Surrogate-model predictions for known or invented materials (not first-principles results)

ML-r²SCAN run on amorphous P38Ta29La21Sb12 oxide (remark: a learned potential made the glass) finished: energy of formation = -2.88 eV per atom